Machine-learning estimates, not calculations

According to ML-predicted hybrid DFT (HSE06), Br migration by the vacancy mechanism in GeO2 (P3121) (α-quartz, on O's site, paired with a vacancy of O, charge +3) has a migration barrier of 2.76 eV.

At the ML-hybrid DFT (HSE06) level, a complex of a Fe interstitial and a N interstitial in gallium monoarsenide shows a binding energy for Fe_i^• + N_i^× -> (Fe_i–N_i)^• (energy released on pairing) of 0.73 eV.

At the ML-predicted hybrid DFT (HSE06) level, Cl on C's site next to O on C's site in 4H-SiC (P63mc) (remark: shallow levels aren't counted) shows a trap level E_t − E_v (-/0) of 2.83 eV.

At the surrogate DFT (r2SCAN) level, interstitial Ta diffusion in θ-aluminum(III) oxide (C2/m, No. 12) (q = +5) shows a migration barrier of 2.37 eV.

At the surrogate hybrid DFT (HSE06) level, a complex of a B-for-Sn substitution and a Sn-on-O antisite in alpha-tin(II) oxide (P4/nmm, No. 129) shows a binding energy for B_Sn^• + Sn_O^× -> (B_Sn–Sn_O)^• (energy released on pairing) of 2.03 eV.

At the ML-estimated hybrid DFT (HSE06) level, a complex of a P-for-O substitution and a Sb-for-Ti substitution in anatase titanium(IV) oxide (I41/amd, No. 141) shows a binding energy for neutral pair from neutral constituents (energy released on pairing) of 1.69 eV.

At the ML-predicted hybrid DFT (HSE06) level, a complex of a P-for-Hf substitution and a F interstitial in zircon-type hafnium(IV) silicate shows a binding energy for E_F at midgap (energy released on pairing) of 1.16 eV.

At the estimated hybrid DFT (HSE06) level, a complex of a Ga-on-Zn antisite and a H interstitial in monoclinic indium gallium zinc oxide (P2/m, No. 10) (ordered arrangement of the alloy atoms) shows a binding energy for neutral pair from neutral constituents (energy released on pairing) of -0.49 eV.

According to ML-predicted hybrid DFT (HSE06), a complex of a Li-for-Ga substitution and an Y-for-Ga substitution in gallium mononitride has a binding energy for Li_Ga^• + Y_Ga^× -> (Li_Ga–Y_Ga)^• (energy released on pairing) of 0.41 eV.

At the ML-estimated DFT (r2SCAN) level, interstitial Mo diffusion in zinc monoselenide (q = +1) shows a migration barrier of 0.86 eV.

According to estimated hybrid DFT (HSE06), a complex of Sn on a lattice site and a Fe interstitial in elemental silicon has a binding energy for E_F at midgap (energy released on pairing) of 0.04 eV.

At the ML-hybrid DFT (HSE06) level, a complex of a C-for-O substitution and a Mg-for-Ce substitution in ceria (ceric oxide) (remark: shallow levels aren't counted) shows a trap level E_t − E_v (4-/3-) of 3.33 eV.